Crystal & Symmetry & Case & Functional & Remark & Result \\
\hline
NbV5Mo4 & P4/mmm & - & ML-r²SCAN & - & bulk modulus B_0 220 GPa \\
TaTi32Ni7S16 & Cmcm & (110) surface & ML-BEEF-vdW, on RPBE's structures & - & H adsorption energy (BEEF-vdW) -0.98 eV \\
InTb2Te & P4/mmm & (001) slab & ML-LDA & - & surface energy γ 0.73 J/m2 \\
melt-quenched amorphous Al0.52Si0.29Ta0.14Ti0.05O1.81 & - & - & ML-HSE06 & a learned potential made the glass & estimated electronic gap counting tail states 4.72 eV \\
Ba3Sb5O15 & P4/mbm & (110) slab & ML-r²SCAN & - & WF 4.28 eV \\
Na2AlInBSe6 & P-1 & - & ML-r²SCAN & - & estimated bandgap energy 1.00 eV \\
melt-quenched amorphous Ca0.02Te0.47S0.51 & - & - & ML-r2SCAN with HSE06's shift & a learned potential made the glass; this method failed a lab check & estimated optical gap E_opt from Tauc extrapolation 0.76 eV \\
Ba5Pt2O9 & P321 & N atom occupying an O lattice site, in the growth regime where the defect forms most readily & ML-r2SCAN with HSE06 band edges & further charges may be stable & formation energy for E_F in the middle of the band gap 3.07 eV \\
Rb3NpS4 & P2/c & (010) slab, from the bulk band edges & ML-r2SCAN+rVV10 & - & E_vac − E_VBM 3.72 eV \\
tetragonal MgAs4(100)/hexagonal CdSe(0001)B heterostructure & - & - & ML-r2SCAN+rVV10 with HSE06 band edges & - & valence band step from CdSe to MgAs4 0.79 eV \\
CuPdRu2 & P4/mmm & - & ML-r²SCAN & - & estimated bandgap energy 0.00 eV \\
In0.125Al0.875As0.75P0.25/In0.0625Al0.5625Ga0.375As0.4375Sb0.5625 interface, pseudomorphic on In0.25Ga0.75As(001) & - & - & ML-HSE06+SOC & this method failed a lab check & valence band step from In0.0625Al0.5625Ga0.375As0.4375Sb0.5625 to In0.125Al0.875As0.75P0.25 -0.92 eV \\
Ni(111)/KBr(001) interface & - & - & ML-r2SCAN+rVV10 with HSE06 band edges & - & electron Schottky barrier 2.15 eV \\
LaZnGa5 & P4/mmm & - & ML-r²SCAN & - & estimated bandgap energy 0.00 eV \\
YCuO2 & P63/mmc & Ru on Cu's site, in the growth that favours it most & ML-r2SCAN with HSE06 band edges & further charges may be stable & formation energy for E_F in the middle of the band gap 3.42 eV \\
InGeTaS5 & P-1 & (01-1) slab & ML-r²SCAN & - & E_vac − E_VBM 5.94 eV \\